Surrogate-model predictions

Ta3B2(110) deposited on TaP(001) / ML-estimated r²SCAN+rVV10 / work of separation: 5.5 J m⁻²
YPt2(110) deposited on ScB12(110) / ML-estimated r²SCAN+rVV10 / work of separation: 4 J m⁻²
ZrTe3(001) deposited on NbFeSb(100) / ML-estimated r²SCAN+rVV10 (remark: this method failed a lab check: work of separation) / work of separation: 1.6 J m⁻²
Ti3B4(001) deposited on CuInS2(101) / ML-estimated r²SCAN+rVV10 (remark: this method failed a lab check: work of separation) / work of separation: 2.1 J m⁻²
Ga(100) deposited on SiTe2(0001) / ML-estimated r²SCAN+rVV10 / work of separation: 0.6 J m⁻²
P6222 NbSi2(0001) on P63/mcm Hf5Ge3(0001) / ML-estimated r²SCAN+rVV10 / work of separation: 3.7 J m⁻²
Ca(100) deposited on Co2MnGa(110) / ML-estimated r²SCAN+rVV10 / work of separation: 2.3 J m⁻²
P6/mmm FeSn(0001) on Pm-3m TiIr3(110) / ML-estimated r²SCAN+rVV10 / work of separation: 4.6 J m⁻²
V(111) deposited on MgO(100) / ML-estimated r²SCAN+rVV10 (remark: this method failed a lab check: work of separation) / work of separation: 1.6 J m⁻²
ScPt3(100) deposited on LuS(100) / ML-estimated r²SCAN+rVV10 / work of separation: 3.8 J m⁻²
Y2C(0001) deposited on PtCoO2(0001) / ML-estimated r²SCAN+rVV10 / work of separation: 5.9 J m⁻²
LiAlSi(110) deposited on SrSnO3(001) / ML-estimated r²SCAN+rVV10 / work of separation: 2.1 J m⁻²